Machine-learning estimates, not calculations

SnO, interstitial Be with charge +2, tetragonal by estimated HSE06 => migration barrier 0.76 eV
TaC in Fm-3m, substitutional Y on the C sublattice diffusing with a C vacancy, rock-salt by surrogate r2SCAN => migration enthalpy 4.57 eV
ZnO in P63mc, Fe migration by the interstitial mechanism, wurtzite, charge +2 by ML-estimated HSE06 => kinetic barrier to long-range diffusion 1.01 eV
AlAs, Cl_As-V_As pair with charge +3, zinc-blende by ML-predicted r2SCAN => rate-limiting migration barrier 2.39 eV
ordered crystalline InGaZnO4, interstitial vanadium diffusion, q = +5 by estimated DFT-r2SCAN => migration barrier 1.57 eV
HfSiO4 in I41/amd, interstitial Ge atoms in charge state +2, zircon-type by estimated r2SCAN => migration enthalpy 0.82 eV
Si2N2O, mobile interstitial Pt, q = +2, orthorhombic by ML-HSE06 => migration barrier 0.88 eV
silicon, +3 state of Bi(i) by ML-estimated r2SCAN => migration barrier 1.6 eV
YOF in R-3m, Re_i in charge state +3, rhombohedral by estimated r2SCAN => rate-limiting migration barrier 1.96 eV
GaSb in F-43m, Y_Ga–V_Ga pair [+3], zinc-blende by surrogate HSE06 => hopping barrier for long-range diffusion 1.96 eV
GeO2, Co interstitial in charge state +2, rutile by ML-estimated HSE06 => activation energy for migration 0.6 eV
polar orthorhombic HfO2, Co_int in charge state +2 by ML-HSE06 => migration barrier 2.86 eV
TiO2, Se_O with a neighbouring V_O in charge state 0, rutile by surrogate HSE06 => activation energy for migration 2.61 eV
Ru in P63/mmc, C on Ru moving with a neighbouring V_Ru, hcp by ML-predicted r2SCAN => migration barrier 1.6 eV
3C-SiC, N_C + V_C complex in the +3 charge state by ML-estimated HSE06 => activation energy for migration 4.68 eV
Al2O3, -2 state of Fe_Al bound to a nearest-neighbour Al vacancy, corundum by ML-predicted HSE06 => migration barrier 2.61 eV